Note: every value here is a machine-learned estimate of the named method's result; none was calculated or measured. Some random noise has been added.

This section concerns a layer of Ag(111) on a substrate of Ni2Si(210) (Co2Si structure) with F at 1.25 monolayer coverage sandwiched between them (remark: not checked against measurements), whose relaxed interfacial work of separation in ML-estimated r2SCAN is 0.4 J/m2.
The ML-estimated HSE06 data give the capture energy (drop in energy on adding one neutral interstitial to the neutral cluster) for the defect in Si (Fd-3m) made by adding an extra Zr atom between lattice sites to the dopant-decorated vacancy Ga3V as about 1.91 eV.
Going by ML-estimated r2SCAN, the interfacial segregation energy for the Cr_i defect where amorphous Al0.9Mg0.1O1.45 meets SiGe(001) (remark: an idealized interface; a learned potential made the glass) should be 0.49 eV.
The ML-estimated r2SCAN+rVV10 data give the work of adhesion (energy per area to part the interface into relaxed surfaces, leaving the impurity where the energy is lower) for La(001) on B-ended aluminium diboride-type TiB2(0001) with S at a coverage of 1.29 ML trapped beneath the film (remark: this method has passed no lab check, and failed one on pairs that react) as 2.31 J/m².
For reference, the ML-estimated r2SCAN work of separation for the Ti(0001)/WC-ended W2C(110) (ζ-Fe2N structure) junction incorporating 6.3e14 atoms/cm² of B (remark: not checked against measurements) is about 5.3 J/m².
